Estimates, from a fitted model

# ML-estimated formation enthalpy [eV/atom]; ML-estimated bulk modulus B [GPa]
Rb₂Mo₃O₁₀ (dirubidium trimolybdate), -2.1, 24
Cl₆I₈K₂S₂Sn, -0.62, 11
PrScGeMnB2, -0.68, 120
AgMg₃, -0.11, 47
O₃Sc₅, -2.5, 130
O₄Se, -0.20, 10
Gd5Ti3, -0.08, 46
LaFeSn2, -0.50, 73
C₂MgNb, -0.30, 190
CdCu8NiSn4Br4, -0.30, 61
GaH₃ (gallium(III) hydride), 0.17, 9
CsF₅Hf, -3.8, 25
Mg₅Rb₂Sn₃, -0.33, 28
orthorhombic AgKS (Pnma), -0.80, 28
Br₄LiSb, -1.0, 15
Ga₂H₈Mg, 0.00, 12